ML estimates.

Formula & Space group & Theory & Result \\
\hline
cubic Zn$_4$Be$_8$Se$_9$S$_3$ & Pm$\bar{3}$m, cubic & ML-r2SCAN, quasi-harmonic to first order & average linear CTE at room temperature (r2SCAN) 7.4 ppm/°C \\
monoclinic MoLu$_2$O$_6$ & P2/c, monoclinic & ML-r2SCAN, quasi-harmonic to first order & average linear CTE at room temperature (r2SCAN) 7.9 ppm/°C \\
HfTi2S6 & P-31m & ML-r2SCAN+rVV10, quasi-harmonic to first order & average linear CTE at room temperature (r2SCAN) 16.6 ppm/°C \\
Ag2HgGeS4 & P-1 & ML-r2SCAN & average linear thermal expansion coefficient at room temperature 10.0 ppm/°C \\
orthorhombic Ga$_3$Pd & Pnma, orthorhombic & ML-r2SCAN & average linear thermal expansion coefficient at room temperature 17.8 ppm/°C \\
Ga6Si3MoCO16 & C2/m, monoclinic & ML-r2SCAN & average linear thermal expansion coefficient at room temperature 3.6 ppm/°C \\
tetragonal Ga$_5$IrY & P4/mmm, tetragonal & ML-r2SCAN, quasi-harmonic to first order & average linear CTE at room temperature (r2SCAN) 12.9 ppm/°C \\
MgHfN2 & I41/amd & ML-r2SCAN, quasi-harmonic to first order & average linear CTE at room temperature (r2SCAN) 8.4 ppm/°C \\
orthorhombic MgBaF$_4$ & Cmc2$_1$, orthorhombic & ML-r2SCAN, quasi-harmonic to first order & average linear CTE at room temperature (r2SCAN) 18.4 ppm/°C \\
orthorhombic Sn$_3$Pd$_5$La$_2$ & Ibam, orthorhombic & ML-r2SCAN, quasi-harmonic to first order & average linear CTE at room temperature (r2SCAN) 13.1 ppm/°C \\
trigonal Y$_3$PS$_3$ & P3$_1$21, trigonal & ML-r2SCAN, quasi-harmonic to first order & average linear CTE at room temperature (r2SCAN) 10.8 ppm/°C \\
rhombohedral GaAl$_9$H$_2$O$_{16}$ & R3m, rhombohedral & ML-r2SCAN, quasi-harmonic to first order & average linear CTE at room temperature (r2SCAN) 5.0 ppm/°C \\
Li3Co3N & Fd-3m & ML-r2SCAN, quasi-harmonic to first order & average linear CTE at room temperature (r2SCAN) 18.8 ppm/°C \\
orthorhombic Bi$_2$PtPd$_8$ & Immm, orthorhombic & ML-r2SCAN, quasi-harmonic to first order & average linear CTE at room temperature (r2SCAN) 13.8 ppm/°C \\
orthorhombic Ir$_5$Y$_6$ & Immm, orthorhombic & ML-r2SCAN, quasi-harmonic to first order & average linear CTE at room temperature (r2SCAN) 8.9 ppm/°C \\
rhombohedral AgAcS$_2$ & R$\bar{3}$m, rhombohedral & ML-r2SCAN, quasi-harmonic to first order & average linear CTE at room temperature (r2SCAN) 8.9 ppm/°C \\
cubic Cd$_3$BeTe$_4$ & P$\bar{4}$3m, cubic & ML-r2SCAN+rVV10 & average linear thermal expansion coefficient at room temperature 6.5 ppm/°C \\
orthorhombic SmSiBi & Cmcm, orthorhombic & ML-r2SCAN+rVV10, quasi-harmonic to first order & average linear CTE at room temperature (r2SCAN) 12.0 ppm/°C \\
cubic ordered Cd$_{0.875}$Mg$_{0.125}$Te & F$\bar{4}$3m, cubic & ML-r2SCAN+rVV10 & average linear thermal expansion coefficient at room temperature 4.7 ppm/°C \\
trigonal Nb$_6$Mg$_3$O$_{11}$ & P$\bar{3}$m1, trigonal & ML-r2SCAN, quasi-harmonic to first order & average linear CTE at room temperature (r2SCAN) 5.4 ppm/°C \\
Ta4FeCo3C8 & Amm2 & ML-r2SCAN, quasi-harmonic to first order & average linear CTE at room temperature (r2SCAN) 5.9 ppm/°C \\
orthorhombic Ni$_2$MnO$_6$H & Pmn2$_1$, orthorhombic & ML-r2SCAN, quasi-harmonic to first order & average linear CTE at room temperature (r2SCAN) 7.6 ppm/°C \\
RhCu8 & I4/mmm & ML-r2SCAN, quasi-harmonic to first order & average linear CTE at room temperature (r2SCAN) 13.8 ppm/°C \\
cubic SrF$_2$ & Fm$\bar{3}$m, cubic & ML-r2SCAN, quasi-harmonic to first order & average linear CTE at room temperature (r2SCAN) 17.8 ppm/°C \\